Formula, Space group, Theory, Result
Cu3Ni4, C2/m, ML-r2SCAN meta-GGA, reflectance (633 nm) 68 %
Cd2Co4MnV, R-3m, ML-r2SCAN meta-GGA, Young's modulus 165 GPa